Learned estimates of DFT results for possibly hypothetical materials.

* Ge5As6S25 in P-1, #2: ML-r²SCAN high-frequency dielectric constant ε_∞ (r2SCAN) 4.78
* Rb2SnSeS2 in C2/m, #12: ML-r²SCAN high-frequency dielectric constant ε_∞ (r2SCAN) 3.65
* Tl2GaAuSe3S3 in P3, #143: ML-HSE06 electronic part of the relative permittivity (ε_el) 8.6
* Ag2InAlO4 in I-4, #82: ML-HSE06 electronic part of the relative permittivity (ε_el) 4.06